Rough figures, taken from calculations and perturbed at random

sapphire (Al2O3), single C atom replacing O immediately neighbouring the Zn_Al substitutional defect
functional: approximate HSE06
remark: C_O–Zn_Al(+5) may not be converged; the host may rearrange around C_O–Zn_Al(+5); C_O(+6) may not be converged
reaction energy gain for C_O(+6) + Zn_Al(-1) → C_O–Zn_Al(+5): 3.54 eV

α-quartz SiO2 [P3221], substitutional Mg on the Si site directly beside the Ga-on-Si substitution
functional: approximate HSE06
remark: Ga_Si–Mg_Si(-3) may not be converged
binding energy associated with Ga_Si(-1) + Mg_Si(-2) → Ga_Si–Mg_Si(-3): -2.17 eV

h-BN [P63/mmc], nearest-neighbour configuration of a single N atom replacing B and Al substituting for B
functional: approximate HSE06
remark: N_B(+2) may not be converged
energy released by the reaction Al_B(0) + N_B(+2) → Al_B–N_B(+2): 0.98 eV

GeO2, Cu interstitial, q = +2, rutile, unpaired electrons: 1
functional: approximate HSE06
rate-limiting migration barrier (along [0 0 1]): 0.71 eV

baddeleyite (ZrO2), substitutional Ca on the Zr site with Sr occupying one Zr site as its nearest neighbour
functional: approximate HSE06
remark: the host may rearrange around Ca_Zr–Sr_Zr(-2)
transition level above valence band (-2/-4): 2.04 eV

CaF2 [Fm-3m], Ca monovacancy with a vacancy on the F sublattice as its nearest neighbour
functional: approximate HSE06
remark: the host may rearrange around v_Ca–v_F(+1); the host may rearrange around v_Ca(0)
energy gain upon v_Ca(0) + v_F(+1) → v_Ca–v_F(+1): 0.53 eV

wurtzite GaN [P63mc], Ca on the Ga sublattice and the Zn-on-Ga substitution side by side
functional: approximate HSE06
binding energy (positive if they attract) (Ca_Ga(0) + Zn_Ga(-1) → Ca_Ga–Zn_Ga(-1)): 0.61 eV

rock-salt MgO, K_int, q = +1
functional: approximate r2SCAN
remark: The lowest form's or the saddle's largest moves, in the smaller cell and then in HSE06, add up to over 0.8 Å, so HSE06's value is less sure
long-range migration barrier (in all three dimensions): 1.88 eV

monoclinic HfO2, single Sn atom replacing Hf and a single Sr atom replacing Hf on neighbouring sites
functional: approximate HSE06
remark: some electrons of Sn_Hf–Sr_Hf(-4) may be the host's own
thermodynamic -2/-4 level above the valence band: 4.7 eV

In2O3 [Ia-3], interstitial Co atom, q = +3, bixbyite
functional: approximate r2SCAN
remark: At the highest saddle the closed shell isn't the lowest electronic state; If the spin changes on the way, to 2 unpaired electrons, the barrier in r2SCAN in the smaller cell could be as low as 1.27 eV; If the spin changes on the way, to 4 unpaired electrons, the barrier in r2SCAN could be as low as 1.04 eV; If the spin changes on the way, to 4 unpaired electrons, the barrier in HSE06 could be as low as 0.83 eV
migration energy (in all three dimensions): 2.11 eV

wurtzite AlN [P63mc], C on N's site next to Y on Al's site
functional: approximate HSE06
remark: C_N–Y_Al(+4) may not be converged
+4/+3 level relative to the VBM: 0.24 eV

beta-Ga2O3 [C2/m], Si on Ga's site next to interstitial H
functional: approximate HSE06
binding energy (positive if they attract) (Si_Ga(+1) + H_i(+1) + 2 e⁻ → Si_Ga–H_i(0)): 0.05 eV

Ge, diffusing Sn interstitials in the 0 charge state, diamond-cubic
functional: approximate r2SCAN
remark: The lowest form's or the saddle's largest moves, in the smaller cell and then in HSE06, add up to over 0.8 Å, so HSE06's value is less sure
migration energy (in all three dimensions): 1.04 eV

diamond cubic Si [Fd-3m], Sb at a site normally held by Si in the first coordination shell of an extra Si atom between lattice sites
functional: approximate HSE06
thermodynamic charge transition level (+3/+2) from the valence band: -0.02 eV

cubic Y2O3, one N atom in place of a host O atom immediately neighbouring an extra H atom between lattice sites
functional: approximate HSE06
0/-2 level relative to the VBM: 4.09 eV

Y3Al5O12, +3 state of diffusing Mo interstitials, garnet, unpaired electrons: 3
functional: approximate r2SCAN
long-range migration barrier (in all three dimensions): 1.41 eV

zircon, ZrSiO4, aluminum in place of one silicon atom paired with a hydrogen atom at an interstitial site
functional: approximate HSE06
Fermi-level-dependent binding energy at the host's own trapped electron's level: -0.2 eV

HfZrO4 [Pc], Ga in place of one Hf atom next to a Ga_Hf substitution, an ordered alloy
functional: approximate HSE06
remark: the host may rearrange around Ga_Hf–Ga_Hf(+1); a lower state of Ga_Hf–Ga_Hf(+1) may be missing; the host may rearrange around Ga_Hf(+1)
binding energy (attraction positive) for Ga_Hf(0) + Ga_Hf(+1) → Ga_Hf–Ga_Hf(+1): 1.69 eV

wurtzite ZnO [P63mc], interstitial H directly beside a single Ga atom replacing Zn
functional: approximate HSE06
binding energy (attraction positive) for Ga_Zn(+1) + H_i(+1) → Ga_Zn–H_i(+2): -0.67 eV

bixbyite Sc2O3, first-neighbour pair formed by Zr substituting for Sc and Mg substituting for Sc
functional: approximate HSE06
equilibrium binding energy at the conduction band's bottom: 0.06 eV

4H-SiC, N_C-V_C complex
functional: approximate HSE06
binding energy (positive if they attract) (N_C(+1) + v_C(-1) → N_C–v_C(0)): 0.81 eV

β-Si3N4, complex of an O atom occupying a N site and the N vacancy
functional: approximate HSE06
binding energy (positive if they attract) (Fermi level at the valence band's top): -1.51 eV

zinc-blende GaAs [F-43m], complex of substitutional C on the As sublattice and a Ga_As substitution
functional: approximate HSE06
pair binding energy for a Fermi level at mid-gap: 0.28 eV

WS2, interstitial As, q = -1, bulk 2H
functional: approximate r2SCAN
remark: In r2SCAN a form with the displaced host atom further from the guest, or the host further rearranged, lies up to 0.3 eV below the lowest compact form
migration barrier (within the (0 0 1) plane): 0.44 eV